Estimated by a model fitted to DFT

ML-hybrid DFT (HSE06) run on Ge-I, substitutional Ga impurity paired with interstitial vanadium finished: binding energy (positive if they attract) (Ga_Ge(-1) + vanadium_i(+1) → Ga_Ge–vanadium_i(0)) = 0.52 eV
ML-hybrid DFT (HSE06) run on β-Ga₂O₃, Sc_Ga–Cᵢ (remark: shallow levels aren't counted) finished: transition level above valence band (+2/+1) = 2.31 eV
ML-estimated hybrid DFT (HSE06) run on monoclinic HfO₂, Se_O–Beᵢ (remark: shallow levels aren't counted) finished: transition level above valence band (+4/+2) = 1.39 eV
estimated hybrid DFT (HSE06) run on alpha-Al₂O₃, C_O–Te_O finished: binding energy (positive if they attract) (C_O(-1) + Te_O(0) → C_O–Te_O(-1)) = 0.8 eV
surrogate DFT (r2SCAN) run on La2O3 [P-3m1], Se migration by the vacancy mechanism, hexagonal, on O's site, paired with a vacancy of O, charge 0 finished: migration barrier = 2.93 eV
ML-DFT (r2SCAN) run on ZrO2 [P42/nmc], C migration by the interstitial mechanism, tetragonal, charge +2 finished: migration barrier = 1.16 eV
ML-estimated hybrid DFT (HSE06) run on 4H-CSi, Ga_Si–Ru_Si (remark: shallow levels aren't counted) finished: transition level above valence band (-1/-2) = 2.69 eV
ML-predicted hybrid DFT (HSE06) run on C [#227], S_C–Coᵢ finished: binding energy (positive if they attract) (S_C(0) + Co_i(+1) → S_C–Co_i(+1)) = 1.37 eV